compound, functional, remark, formation energy [eV/atom]
amorphous Ge₂₈S₄₀Te₃₂, ML-r2SCAN+rVV10, a learned potential made the glass, -0.1
amorphous 86.9Ta₂O₅-13.1ZrO₂ (mol%), ML-r2SCAN+rVV10, a learned potential made the glass, -3.1
amorphous 64.6SiO₂-29.6HfO₂-5.8P₂O₅ (mol%), ML-r2SCAN+rVV10, a learned potential made the glass, -3.1
amorphous Ge₆₉Ag₈Te₂₀Se₃, ML-r2SCAN+rVV10, a learned potential made the glass, 0.2
amorphous 46.2MgO-44SiO₂-9.9Al₂O₃ (mol%), ML-r2SCAN+rVV10, a learned potential made the glass, -3.0
amorphous 80PbO-20ZrO₂ (mol%), ML-r2SCAN+rVV10, a learned potential made the glass, -1.8
amorphous As₂₄Ti₂₄Te₅₂, ML-r2SCAN+rVV10, a learned potential made the glass, -0.3
amorphous Si₆₆C₇H₂₇ (ρ = 2.323 g/cm³), ML-r2SCAN+rVV10, a learned potential made the glass, 0.2
amorphous Si59B41 at 2.161 g/cm³, ML-r2SCAN+rVV10, a learned potential made the glass, 0.3
amorphous Si₀.₇₄Al₀.₂₆O₀.₇₄₈N₀.₇₄₈, ML-r2SCAN+rVV10, a learned potential made the glass, -2.0
amorphous 47.1Al₂O₃-52.9CaO (mol%), ML-r2SCAN+rVV10, a learned potential made the glass, -3.3
amorphous Si₀.₆Hf₀.₂₂Pb₀.₁₈O₀.₇₂₈N₀.₇₂₈, ML-r2SCAN+rVV10, a learned potential made the glass, -2.0
amorphous Si55Al22Ge14Nb9 oxide, ML-r2SCAN+rVV10, a learned potential made the glass, -2.8
amorphous Zr39La33Al28 oxide, ML-r2SCAN+rVV10, a learned potential made the glass, -3.6
amorphous Si₃₉C₃₄N₂₇ (ρ = 2.359 g/cm³), ML-r2SCAN+rVV10, a learned potential made the glass, -0.1
amorphous Sr₄₁Si₁₈Se₄₁, ML-r2SCAN+rVV10, a learned potential made the glass, -1.4
amorphous 88.7B₂O₃-11.3SiO₂ (mol%), ML-r2SCAN+rVV10, a learned potential made the glass, -2.6
amorphous B₃₂Hf₃₆Ta₂₃W₉, ML-r2SCAN meta-GGA, a learned potential made the glass, -0.2
amorphous Ti70Si16P7Zr7, ML-r2SCAN meta-GGA, a learned potential made the glass, -0.4
amorphous Si85Ni11Al4 oxide, ML-r2SCAN+rVV10, a learned potential made the glass, -2.9
amorphous 86.4SiO₂-13.6In₂O₃ (mol%), ML-r2SCAN+rVV10, a learned potential made the glass, -2.7
amorphous 87.6WO₃-12.4Al₂O₃ (mol%), ML-r2SCAN+rVV10, a learned potential made the glass, -2.4
amorphous Sc₇₅H₁₇B₈ (ρ = 2.943 g/cm³), ML-r2SCAN+rVV10, a learned potential made the glass, 0.0
amorphous As₂₅Ge₁₁Sn₆₄, ML-r2SCAN+rVV10, a learned potential made the glass, 0.1
amorphous 54WO₃-25.5Y₂O₃-20.4Al₂O₃ (mol%), ML-r2SCAN+rVV10, a learned potential made the glass, -3.0
amorphous 30.2Ta₂O₅-24.8Al₂O₃-45HfO₂ (mol%), ML-r2SCAN+rVV10, a learned potential made the glass, -3.3
amorphous Sb₃₀Ga₅Te₆₅, ML-r2SCAN+rVV10, a learned potential made the glass, 0.0
amorphous Fe₁₅In₈₅, ML-r2SCAN+rVV10, a learned potential made the glass, 0.1
amorphous Si₀.₆₈Ti₀.₂₃Zr₀.₀₉O₁.₃₃₃N₀.₄₄₄, ML-r2SCAN+rVV10, a learned potential made the glass, -2.5
amorphous 29.5Nb₂O₅-41.7TeO₂-14.4Ta₂O₅-14.4TiO₂ (mol%), ML-r2SCAN+rVV10, a learned potential made the glass, -2.5
amorphous La₀.₄₅Sc₀.₂₉Hf₀.₂₆O₀.₆₅₂N₀.₆₅₂, ML-r2SCAN+rVV10, a learned potential made the glass, -2.7
amorphous Co82Te18 oxide, ML-r2SCAN+rVV10, a learned potential made the glass, -1.5